Rough figures, taken from calculations and perturbed at random.

Using approximate DFT (r2SCAN), we find that the band offset shift (In0.5Al0.5P − In0.5Ga0.5P) for substitutional As on the P site at the In0.5Al0.5P/In0.5Ga0.5P(001) interface (incorporated dose: 1.55x10^14 at/cm2) is 0.01 eV.
Note on monolayer HfS2 on TiSe2: unrelaxed work of adhesion with approximate r²SCAN+rVV10 is about 0.31 J m-2.
This section concerns Si0.75Ge0.25 on (110) Si with Ga substitution for either Ge or Si at the interface (incorporated dose: 1.19x10^14 at/cm2) (remark: the alloy is an ordered stand-in), whose E_seg (relative to bulk Si0.75Ge0.25) in approximate hybrid DFT (HSE06) is about 0.00 eV.
Our approximate r²SCAN+rVV10 estimate of the unrelaxed work of adhesion for the Ag(110)–monolayer SnSe interface is about 1.0 J m-2.
Turning to Si on Al's site next to Si on Al's site in theta-Al2O3 (C2/m), the approximate hybrid DFT (HSE06) transition level (0/2-) below Ec amounts to about 0.85 eV.
Approximate DFT (r2SCAN) | Cl_i migration in rhombohedral lithium tantalate (No. 161, -1 charge state) (remark: In r2SCAN another form that isn't compact lies up to 0.3 eV below the one that the barrier counts from) | barrier to long-range migration in three dimensions | about 1.0 eV
The short answer is that the approximate hybrid DFT (HSE06) donor level (1+/0) above Ev for Hf on La's site next to Sr on La's site in hexagonal La2O3 (P-3m1) is 0.34 eV.
Approximate DFT (r2SCAN) puts the band offset shift (Al0.5Ga0.5As − GaAs) for In in place of Al or Ga at the interface of Al0.5Ga0.5As on GaAs(001) (1.56×10¹⁴ per cm²) at 0.0 eV.
If you need the double donor level (2+/1+) above Ev for the Mg_Ga–V_Ga center in β-gallium(III) oxide (No. 12) (remark: Mg_Ga–v_Ga(+2) can rearrange into a lower defect; the host may rearrange around Mg_Ga–v_Ga(+2); Mg_Ga–v_Ga(+1) can rearrange into a lower defect; the host may rearrange around Mg_Ga–v_Ga(+1); Mg_Ga–v_Ga can rearrange into a lower defect), approximate DFT (r2SCAN) gives about 0.23 eV.
For the barrier height for electrons going from WSSe to Mo0.75W0.25Se2 for 1L-MoxW1−xSe2 (x = 0.75)/1L-WSSe, the approximate r²SCAN+rVV10 with HSE06 band edges value is about 0.0 eV.
The short answer is that the approximate DFT (r2SCAN) minimum computed energy of the pair at 4.0 Å relative to the pair at its shortest separation (total charge -2) for the C_O–Si_Hf center in hafnia (No. 29) is about 0.87 eV.
We report the approximate DFT (r2SCAN) metastable donor level (1+/0) above Ev for the V_Si–H_i center in sinoite (disilicon dinitride oxide) (remark: the host may rearrange around v_Si–H_i(+1); the host may rearrange around v_Si–H_i(0); v_Si–H_i(0) may not be converged) as 0.92 eV.
